Properties predicted by machine learning (not first-principles results)

ML-r²SCAN+rVV10 with HSE06 band edges run on Nb (100) (Im-3m)/CdZnTe2 (100) (P-4m2) [zincblende (110)] (remark: this method failed a lab check) finished: n-type SBH = 0.46 eV
ML-RPBE run on CdZn3As2N6 (P21), (001) surface finished: H adsorption energy (RPBE) = -0.41 eV
an ML model of a dielectric-dependent hybrid with spin–orbit coupling run on interface of LaScO3 with Y0.5Bi0.5Sc0.75Lu0.25O3 on KTaO3(001) (remark: this method failed a lab check) finished: conduction band lineup (Y0.5Bi0.5Sc0.75Lu0.25O3 measured from LaScO3) = -1.06 eV
ML-DFT (r2SCAN) run on amorphous Ta45Ti30Hf25 oxide (remark: a learned potential made the glass) finished: static dielectric constant = 20.9
ML-DFT (r2SCAN) run on Rh5Ga3O12 (R3) finished: ε(0) = 13.1
ML-r²SCAN with hybrid band edges run on amorphous Nb0.7Ga0.3O2.2/Si insulator-semiconductor interface (remark: a learned potential made the glass; this method failed a lab check) finished: electron tunneling barrier = 0.35 eV
ML-DFT (r2SCAN) run on FeMg5Hf (P4/mmm), (112) surface finished: γ_surf = 1.00 J/m²
an ML model of a learned potential run on non-crystalline Si23Ta7Y3.3O63.4N3.3 finished: density ρ = 3.61 g/cc
ML-DFT (r2SCAN) run on Ga2Pd (Cmce) finished: modulus of elasticity in shear = 45.1 GPa
ML-hybrid DFT (HSE06) run on Ba4Sb6O19 (I23), N_O center (remark: further charges may be stable) finished: donor level (0/+1) above Ev = 0.57 eV
ML-DFT (r2SCAN) run on PbZnBaSb (I4/mmm) (remark: without LO-TO splitting) finished: highest optical phonon frequency at Γ = 159 cm-1
ML-HSE06 with spin–orbit coupling run on In0.5625Ga0.4375As/In0.3125Al0.6875As0.375Sb0.625 on GaSb(001) (remark: this method failed a lab check) finished: conduction band lineup (In0.3125Al0.6875As0.375Sb0.625 measured from In0.5625Ga0.4375As) = 1.13 eV
ML-DD-RSH-CAM run on HgCd2S3 (Cc), interstitial H (remark: further charges may be stable) finished: donor level (0/+1) above Ev = 1.92 eV
ML-r²SCAN+rVV10 with HSE06 band edges run on Pnma BaSi2O5(100) on I41/a SrMoO4(001) finished: valence band lineup (BaSi2O5 measured from SrMoO4) = 0.79 eV
ML-DFT (r2SCAN) run on BiW7Ta24 (Fmmm) finished: modulus of elasticity in shear = 68 GPa
ML-r²SCAN+rVV10 run on non-crystalline Al-Hf-Y-O (cation ratio Al:Hf:Y = 64:23:13) (remark: a learned potential made the glass) finished: density ρ = 5.23 g/cc